Predictions of a model fitted to DFT for real and hypothetical materials.

ML-r²SCAN+rVV10 with HSE06 band edges run on ZrSiSe/1L-ZrNCl contact (remark: this method failed a lab check) finished: electron injection barrier = 0.37 eV